Surrogate-model predictions

Within estimated r2SCAN+rVV10, the FeSe$_{2}$(001)/Li$_{2}$PdO$_{2}$(001) interface is found to have a work of interfacial separation of 0.47 J/m².